Neural-network predictions for possibly hypothetical materials.

Calculations on an YGa2Ge2Ru2Rh(010) slab (P2/c, No. 13) with ML-RPBE yield an adsorption energy of N by RPBE of 0.12 eV.
With ML-RPBE, we obtain for an Y2Th2N3(31-1) slab (C2/m, No. 12) an adsorption energy of H by RPBE of -0.81 eV.
With ML-r2SCAN, we obtain for a Sc2Zr(20-1) slab (C2/m, No. 12) an adsorption energy of O by r2SCAN of -3.87 eV.
With ML-RPBE, we obtain for a Cr2ZrSi(110) slab (Fm-3m, No. 225) an adsorption energy of N by RPBE of -2.07 eV.
Calculations on the (210) surface of CrPd2 (Pnma) with an ML model of the study of adsorption in HSE06 (starting from r2SCAN's structures) yield an adsorption energy of O by HSE06 of -0.46 eV.
With ML-RPBE, we obtain for the (010) surface of Gd2Fe2Cu (Cmmm) an adsorption energy of N by RPBE of -1.48 eV.
With an ML model of the study of adsorption in HSE06+D4 (starting from r2SCAN's structures), we obtain for a LuY(PO4)2(001) slab (I-4m2, No. 119) an adsorption energy of H by HSE06+D4 of 1.41 eV.
With ML-BEEF-vdW, on RPBE's structures, we obtain for the (0001) surface of BaSn2P6O19 (P312) an adsorption energy of S by BEEF-vdW of 0.77 eV.
With ML-RPBE, we obtain for a Pd3Sb(010) slab (Pmmn, No. 59) an adsorption energy of OH by RPBE of 0.78 eV.
Calculations on the (100) surface of Ta3Re2C3 (I4/mmm) with ML-RPBE yield an adsorption energy of O by RPBE of -0.97 eV.
With ML-r2SCAN, we obtain for a Cu3Sn4I(0001) slab (R-3m, No. 166) an adsorption energy of OOH by r2SCAN of 4.18 eV.
With ML-RPBE, we obtain for a ZnTiTeO6(11-20) slab (P-31c, No. 163) an adsorption energy of CO by RPBE of -0.47 eV.